# ML estimates for real and hypothetical materials (not calculations)

crystal; theory; remark; conduction band offset (CBO, Si₀.₈Ta₀.₂O₂.₁ minus Si) [eV]
amorphous Si₀.₈Ta₀.₂O₂.₁ in contact with Si; ML-r2SCAN with hybrid band edges; "a learned potential made the glass; this method failed a lab check"; 1.93